According to ML-r2SCAN+rVV10, ML zirconium diselenide contacted by gold(111) has a rigid work of separation of 0.65 J/m^2.
According to ML-DFT-r2SCAN, dilute-limit Ti incorporation in rhodium (Rh) [No. 217] has a heat of solution with respect to the pure elemental solute of -2.77 eV.
According to ML-r2SCAN+rVV10, non-crystalline Sn₀.₇₁Ge₀.₂₉O₂ (remark: a learned potential made the glass) has a density of 5.92 g/cm3.
According to ML-HSE06 + spin-orbit coupling, an InP₀.₀₆₂₅As₀.₉₃₇₅/InP₀.₆₂₅As₀.₃₇₅ heterostructure, (110) orientation, at the in-plane lattice constant of InP (remark: this method failed a lab check) has a band offset VBM(InAs₀.₉₃₇₅P₀.₀₆₂₅) − VBM(InAs₀.₃₇₅P₀.₆₂₅) of 0.34 eV.
According to ML-r2SCAN+U, the lanthanum gadolinium copper oxide La₁₇GdCu₆O₃₆ [No. 12] has an estimated energy gap of 1.07 eV.
At the ML model of the study of adsorption in HSE06+D4 (starting from r2SCAN+rVV10's structures) level, the (20-1) surface of AgZnInTe3 [Cm] shows an energy of adsorption of CO from the D4-corrected HSE06 hybrid functional of -0.35 eV.
At the ML-DFT-HSE06 level, Na4HfTiCu2O9 [Cmm2] shows an estimated energy gap of 2.02 eV.
At the ML-HSE06 + spin-orbit coupling level, a Ga₀.₁₂₅In₀.₈₇₅As/Al₀.₆₂₅Ga₀.₃₇₅As₀.₆₂₅Sb₀.₃₇₅ heterostructure, (001) orientation, at the in-plane lattice constant of GaSb (remark: this method failed a lab check) shows a band offset VBM(In₀.₈₇₅Ga₀.₁₂₅As) − VBM(Al₀.₆₂₅Ga₀.₃₇₅As₀.₆₂₅Sb₀.₃₇₅) of -0.15 eV.
At the ML-r2SCAN+rVV10 with HSE06 band edges level, a monoclinic Ta₂Se₃(101̄)/hexagonal InGaO₃(101̄2) stack (remark: this method failed a lab check) shows a ΦBn of -0.29 eV.
At the ML-DFT-r2SCAN level, intermetallic Lu₃Ni₁₁Pd₄ [No. 12] shows a compression modulus of 163 GPa.
At the ML-DFT-HSE06 level, the magnesium niobium oxide Mg₂Nb₂O₇ [No. 2] shows an estimated energy gap of 5.12 eV.
According to ML-DFT-r2SCAN, the hafnium silver boride Hf₂AgB₃ [No. 139] has a shear modulus of 121 GPa.